All values below are estimates from a machine-learned model of what the named method would give, not calculations or measurements. Some random noise has been added.

The ML-predicted HSE number for the Eb for neutral defects (energy released on pairing) of the complex formed by a substitutional P impurity at the Zn site and a substitutional Sr impurity at the Zn site in wurtzite ZnO is 1.59 eV.
The ML-predicted r²SCAN data give the interfacial segregation energy (energy at the preferred interface site, taking the semiconductor interior as zero) for one Pt atom in an interstitial position placed at the ErSi-on-Si (110) interface (remark: an idealized interface) as -1.6 eV.
In this work, the association energy (positive = bound) for neutral defects for a Cu–Ba defect pair (CuGe–BaGe) in diamond-cubic Ge (Fd-3m, cubic) at the ML-predicted HSE level is 2.1 eV.
Applied to Na at an interstitial site trapped by a complex of one vacancy and one Ge on adjoining lattice sites in diamond cubic Si (Fd-3m), ML-predicted HSE gives the interstitial binding energy (relative to the existing neutral cluster and a distant neutral interstitial, positive if bound) as 2.14 eV.
Using ML-predicted HSE, we find that the neutral-interstitial binding energy for the Zr_i defect added to a single Se4V defect in germanium is 2.34 eV.
In this work, the binding energy E_b (neutral defects, > 0 is attractive) for a vacancy–Au defect pair (v_Al–Au_Al) in wurtzite aluminum nitride at the ML-predicted HSE level is 1.6 eV.
Note on the Ag-Ru pair (Ag_In–Ruᵢ) in CuAu-I ordered InGaAs₂ (P4̄m2, No. 115, ordered mixed crystal): Eb for neutral pair from neutral constituents (energy released on pairing) with ML-predicted HSE is about 1.3 eV.
The short answer is that the ML-predicted HSE binding energy (positive if they attract) (between neutral defects) for a N–O defect pair (N_Si–O_i) in zinc-blende SiGe (ordered alloy) is about 1.3 eV.
For a layer of Au (001) on a substrate of HfGeO₄ (001) with 11.1 atoms/nm² of S sandwiched between them (remark: this method failed a lab check: a work of adhesion's change between two substrates), the ML-predicted r2SCAN+rVV10 relaxed adhesion energy (work per area to split the interface, minimized over which surface keeps the impurity) is 0.5 J/m2.
With ML-predicted r²SCAN, the interfacial work of separation for the Cr (110)/Ta₂C (011̄2) junction incorporating 1.3e15 F atoms per square centimetre (remark: not checked against measurements) is 0.8 J/m2.
System: one Bi atom in place of a host Ge atom sitting between the PdCu (relaxed from COD 9008813) film and the Ge (100) surface (remark: an idealized interface); functional: ML-predicted r²SCAN; segregation energy (best interface site versus semiconductor bulk, negative values favour pile-up): -1.5 eV.
ML-predicted HSE puts the binding energy (isolated defects minus complex) for neutral pair from neutral constituents for As on N's site next to interstitial Cr in BN (F-43m) at 0.5 eV.
